Surrogate-model predictions

The 1NN complex of interstitial F with an interstitial Li atom in Si-I was studied in ML-predicted HSE06, where its charge-conserving binding energy for F_i(+1) + Li_i(+1) → F_i–Li_i(+2) equals -0.14 eV.